Output of a DFT surrogate for real and hypothetical materials (not calculations)

At the ML-r2SCAN level, Sc8CuCo3 (P63mc) shows a figure of merit ρλ along the optimal transport axis of 36.9 ×10⁻¹⁶ Ω m². At the ML-r2SCAN+rVV10 with HSE06 band edges level, CdSnP2 (110) (I-42d) on a SnO2 (100) (P4_2/mnm) substrate shows a barrier height for electrons going from SnO2 to CdSnP2 of 0.92 eV. According to ML-r2SCAN, the Ta3O5 (100) surface (Cc) (from the bulk band edges) has an electron affinity χ of 4.11 eV. At the ML-r2SCAN level, Ca8N4S (F-43m) (300 K) shows a cutoff frequency for 50% of the phonon heat transport of 52.2 cm^-1. At the ML-r2SCAN+U level, GdV(AsO4)2 (C2) shows a Debye characteristic temperature from the first moment of the phonon spectrum of 767 K. According to ML-r2SCAN, La3CoInTe7 (P6_3) (300 K) has a percentage of the inverse lifetime of heat-carrying phonons due to four-phonon collisions of 7.7. According to ML-r2SCAN, Ni3Pt13Te2 (C2/m) has a modulus of elasticity in tension of 135 GPa. At the ML-r2SCAN+rVV10 level, Mg2HgCd2Se5 (P212121) shows an energy spacing of the two uppermost valence bands of 0.001 eV. According to ML-r2SCAN, PdVGa4 (Pbam) has a plasma frequency along the direction where it is highest of 3.36 eV. At the ML-r2SCAN+rVV10 level, YAg3 (P-1) shows a phonon contribution to the Helmholtz free energy (T = 50 K) of 18.4 meV atom⁻¹. According to ML-DD-r2SCANH with spin-orbit coupling, YLu3O6 (P21212) has a difference between the lowest direct and fundamental band gaps (E_dir − Eg) in DD-r2SCANH of 0.018 eV. According to ML-r2SCAN+rVV10, Sn11As (Cm) has an inverse volume compressibility of 43 GPa.